{"formula": "CsAgIn2Te4", "sg": "C2/c", "case": "(110) surface", "xc": "ML-RPBE", "oxygen adsorption energy calculated with the RPBE functional [eV]": 1.6}
{"formula": "orthorhombic Co15Hf29Zn36", "sg": "No. 36", "case": "(100) facet", "xc": "an ML model of the study of adsorption in HSE06 (starting from r²SCAN's structures)", "HSE06 ΔE_ads(O) [eV]": -2.5}
{"formula": "Li2Si3O7", "sg": "Pbcm", "case": "(100) surface", "xc": "an ML model of the study of adsorption in HSE06 (starting from r²SCAN's structures)", "HSE06 ΔE_ads(H) [eV]": 1.8}
{"formula": "cubic Mg24Y5", "sg": "No. 217", "case": "(110) facet", "xc": "ML-RPBE", "E_ads of CO (RPBE) [eV]": -1.6}
{"formula": "CaGe(BO3)2", "sg": "R-3", "case": "(10-14) surface", "xc": "an ML model of the study of adsorption in HSE06 (starting from r²SCAN's structures)", "E_ads of NH3 (HSE06) [eV]": -1.1}
{"formula": "hexagonal Au4SrZn6", "sg": "No. 187", "case": "(11-21) facet", "xc": "ML-RPBE", "hydrogen adsorption energy calculated with the RPBE functional [eV]": 0.1}
{"formula": "cubic Co7Fe", "sg": "No. 225", "case": "(100) facet", "xc": "ML-RPBE", "oxygen adsorption energy calculated with the RPBE functional [eV]": -0.3}
{"formula": "tetragonal Ag3Te", "sg": "No. 82", "case": "(110) facet", "xc": "ML-RPBE", "E_ads of OOH (RPBE) [eV]": 4.4}
{"formula": "trigonal Te2V", "sg": "No. 164", "case": "(0001) facet", "xc": "ML-r2SCAN", "energy of adsorption of OOH (r²SCAN meta-GGA) [eV]": 4.7}
{"formula": "cubic FeGe", "sg": "No. 221", "case": "(110) facet", "xc": "ML-RPBE", "oxygen adsorption energy calculated with the RPBE functional [eV]": 0.3}
{"formula": "Gd2SeS", "sg": "R3m", "case": "(01-12) surface", "xc": "ML-RPBE", "hydrogen adsorption energy calculated with the RPBE functional [eV]": -0.7}
{"formula": "orthorhombic Fe5NiV6", "sg": "No. 71", "case": "(001) facet", "xc": "an ML model of the study of adsorption in HSE06 (starting from r²SCAN's structures)", "HSE06 ΔE_ads(H) [eV]": -0.9}
{"formula": "hexagonal La2O9Si3", "sg": "No. 176", "case": "(10-10) facet", "xc": "an ML model of the study of adsorption in HSE06+D4 (starting from r²SCAN's structures)", "adsorption energy E_ads of H2O calculated using HSE06 with the D4 dispersion correction [eV]": -1.0}
{"formula": "YTa6Sn6", "sg": "P6/mmm", "case": "(0001) surface", "xc": "ML-BEEF-vdW, on RPBE's structures", "E_ads(H) from BEEF-vdW [eV]": -1.0}
{"formula": "tetragonal AgIn8Sr2", "sg": "No. 123", "case": "(221) facet", "xc": "an ML model of the study of adsorption in HSE06 (starting from r²SCAN+rVV10's structures)", "HSE06 ΔE_ads(H) [eV]": 0.1}
{"formula": "tetragonal BrCu2I", "sg": "No. 122", "case": "(110) facet", "xc": "ML-r2SCAN", "oxygen adsorption energy calculated with the r²SCAN functional [eV]": 2.2}